interface of In₀.₃₁₂₅Al₀.₁₂₅Ga₀.₅₆₂₅P with germanium, strained to GaAs (001)
functional: ML-HSE06 + SOC
remark: this method failed a lab check
hole barrier from the first layer into the second: -1.03 eV